Machine-learning estimates, not calculations

| crystal | method | work per unit area to separate the interface into two free surfaces [J/m^2] |
|---|---|---|
| Sr(0001) (P63/mmc)/HfW2(100) (Fd-3m) junction | estimated r2SCAN+rVV10 | 2.28 |